Estimates, from a fitted model

# ML-estimated band gap [electron-volts]; ML-estimated low-frequency dielectric constant; ML-estimated Debye θ [K]; ML-estimated thermal conductivity κ [W m⁻¹ K⁻¹]; ML-estimated ΔH_f [eV/atom]
La0.2Y1.8O3 = 5.74 13.1 480 5.8 -3.92
Ta0.61Ti0.5N0.39O1.5 = 0.30 32.1 490 4.21 -2.67
In0.94Ga0.06As = 0.46 15.1 250 10.7 -0.29
Ba6Tm2Ti4O16.15F0.85 = 3.66 33.0 410 1.47 -3.51
Sm3W(BrO2)3 = 3.32 17.5 290 1.25 -2.98
Cu1.92Ni0.08O = 2.36 7.5 190 4.18 -0.61
RbZrAgTe3 = 0.54 32.3 150 0.53 -0.91
DyLuSe3 = 1.69 17.4 220 1.26 -2.06
Al2NiSe4 = 1.32 9.9 230 3.99 -0.88
KYCdSe3 = 2.55 11.7 190 1.28 -1.54
CsO3Ta = 3.86 127 260 3.24 -2.87
Sr2Ru0.8Ir0.2O4 = 0.45 16.4 410 2.64 -2.38
In2Se0.3Te2.7 = 1.04 13.7 160 0.84 -0.45
Ga1.97Cu0.03S2.9 = 2.84 9.5 310 2.82 -1.03
CrAgSe1.9Te0.1 = 0.51 18.0 180 0.472 -0.51
W0.96Ba0.04O3 = 2.86 65 370 5.7 -2.21
Rb2LaCl5 (space group Pnma) = 6.82 7.4 190 0.78 -2.54
CsAl0.3W1.7O6 = 3.45 18.7 290 1.53 -2.37
ZnAs0.8P0.2 = 0.97 20.9 300 1.61 -0.23
In0.31B0.69N = 3.54 10.9 720 12.3 -0.67
Rb2IrFI5 = 1.40 7.0 100 0.51 -1.09
Sr5Ta2H2O9 = 3.71 14.3 350 1.89 -2.86
K2LaAg3Te4 = 1.49 12.5 160 0.54 -0.92
K4Hf3Te14 (space group C2/c, #15) = 0.94 15.3 160 0.82 -0.82
RbYZnSe3 = 2.52 11.3 200 1.22 -1.62
LiHg2Br3 = 2.92 14.1 120 0.416 -0.88
Mg0.87Mn0.13GeN2 = 3.34 9.7 620 14.8 -0.73
Sn2Sb2Se5 = 0.79 84 190 0.69 -0.37
Mg0.2Ni0.8O = 3.91 11.0 640 16.7 -1.63
Al0.05GaH2.95 (space group R-3c) = 4.85 8.8 290 3.91 0.12
Ge2H18C6O = 5.78 3.81 250 2.44 -0.14
Sn0.8In0.2O2 = 3.71 12.6 510 25.2 -1.95